La$_{2}$O$_{3}$-TeO$_{2}$-Ga$_{2}$O$_{3}$-TiO$_{2}$ glass (molar ratio 40.2:40.9:11.4:7.6) by ML-r2SCAN+rVV10 (remark: a learned potential made the glass) => E$_{form}$ -2.75 eV atom⁻¹